Properties predicted by machine learning for real and hypothetical materials (not simulated directly).

| formula | space group | case | theory | remark | result |
|---|---|---|---|---|---|
| GaV₃O₉ | P1̄ | - | ML-r²SCAN+U and HSE06 | - | static relative permittivity 10.1 |
| Cu₄GaGe | Imma | - | ML-r2SCAN | - | resistivity ρ at 300 K 10.1 micro-ohm cm |
| Zr13Ru2 | P-1 | (001) surface | ML-r2SCAN | - | surface energy 1.74 J m-2 |
| rhombohedral LaAlO₃ (0001) covered by Y₃Ge₅ (001) | - | - | ML-r²SCAN+rVV10 with HSE06 band edges | this method failed a lab check | Schottky barrier to the conduction band 1.23 eV |
| Sr2RhPtIn4 | Amm2 | - | ML-r2SCAN | - | predicted band gap 0.00 eV |
| Ti₂In₅ deposited on Si (100), with La segregation | - | - | ML-r²SCAN with HSE06 band edges | this method failed a lab check | Schottky barrier to the conduction band 0.28 eV |
| Rb₂Zn₃Cd₃Te₇ | P1̄ | - | ML-r²SCAN+rVV10 | - | hole eff. mass 0.78 m₀ |
| ZnAu₂O₄ | I4₁/amd | chlorine on the oxygen site (Cl_O) | ML-HSE06 | further charges may be stable | trap level Et − Ev (+/0) 1.77 eV |
| Li₃Pt₇Rh₃ | P321 | - | ML-r2SCAN | - | bulk modulus 200 GPa |
| iron tribromide (FeBr₃) | R3̄ | (123̄2) surface plane, from the bulk band edges | ML-r²SCAN+U+rVV10 | - | E_vac − E_VBM 7.39 eV |
| amorphous Sb74Al26 oxide | - | - | an ML model of a learned potential | - | mass density 4.18 g/cc |
| Sm₂O₂Te (101)/Sm₂O₂S (0001) heterostructure, fit 2 | - | - | ML-r²SCAN+rVV10 with HSE06 band edges | 4f levels left out | valence band discontinuity ΔEv (positive if higher in Sm₂O₂Te) 1.80 eV |
| SrHg (100) grown on AgI (110) | - | - | ML-r²SCAN+rVV10 | this method failed a lab check | ideal work of separation (W_sep) 1.22 J m-2 |
| Ba₄IrH₃O₃ | I4mm | (110) surface plane | ML-r²SCAN+rVV10 | - | surface energy 0.62 J m-2 |
| Ag₃NbO₄ | I4̄2m | - | ML-r2SCAN | - | electron effective mass m* 0.49 m₀ |
| Ba₃Sn₃N₄ | P2₁/c | (111̄) surface plane | ML-r2SCAN | - | work function φ 2.78 eV |